Estimated by a model fitted to DFT

LaAlO3, mobile interstitial Si in the 0 charge state, rhombohedral; ML-HSE06; migration energy: 1.28 eV
rutile TiO2 (P42/mnm), one Hf atom in place of a host Ti atom and the Ag-on-Ti substitution side by side; estimated HSE06; binding energy when E_F lies at the host's own trapped hole's level: -0.01 eV